Estimated by a model fitted to DFT

Fd-3m SrPd2(111) on a Fm-3m Ca(100) substrate was studied in surrogate r²SCAN+rVV10, where its work of interfacial separation equals 1.65 J/m^2.

Within surrogate r²SCAN+rVV10, Pnma IrSi(011) on an Ibam SiS2(110) substrate (remark: this method failed a lab check: work of separation) is found to have a work of interfacial separation of 0.36 J/m^2.

the B-terminated aluminium diboride-type MgB2(10−14)–Mo(110) interface was studied in surrogate r²SCAN+rVV10 (remark: this method has passed no lab check, and failed one on pairs that react), where its work of separation (WoS) equals 3.44 J/m^2.

Within surrogate r²SCAN+rVV10, Rh(111) on BaO(110) (rock salt structure) (remark: this method failed a lab check: a work of adhesion's change between two substrates) is found to have a work of separation (WoS) of 1.52 J/m^2.

Within surrogate r²SCAN+rVV10, I4/mcm CuAl2(110) on Fm-3m Cu(110) is found to have a work of interfacial separation of 3.08 J/m^2.

Within surrogate r²SCAN+rVV10, P63/mmc MnBi(10-10) on a Fm-3m Mg2Sn(110) substrate (remark: this method failed a lab check: work of separation) is found to have a work of interfacial separation of 0.86 J/m^2.

P4/mmm TiAl(001) on a Cmcm ZrSi2(010) substrate was studied in surrogate r²SCAN+rVV10, where its work of interfacial separation equals 5.12 J/m^2.

P-31m CaSb2O6(10-12) on Fm-3m Ar(100) was studied in surrogate r²SCAN+rVV10, where its work of interfacial separation equals 0.16 J/m^2.

Fm-3m ZrN(100) on C2/c GdNbO4(110) was studied in surrogate r²SCAN+rVV10 (remark: this method failed a lab check: work of separation), where its work of interfacial separation equals 1.37 J/m^2.

Within surrogate r²SCAN+rVV10, I4/mmm Pt2Si(100) on a Cmcm Hf3AlN(021) substrate is found to have a work of interfacial separation of 4.06 J/m^2.

P-3m1 PtSe2(0001) on I4/mmm Bi2O2Se(101) was studied in surrogate r²SCAN+rVV10 (remark: this method failed a lab check: work of separation), where its work of interfacial separation equals 0.35 J/m^2.

Within surrogate r²SCAN+rVV10, P6222 TaGe2(10-11) on an I41md NbAs(001) substrate is found to have a work of interfacial separation of 3.77 J/m^2.